ML-DFT-r2SCAN predicts that the (100) surface of Y2O2(TeO3) (Aem2) has a VBM depth below vacuum of 5.82 eV.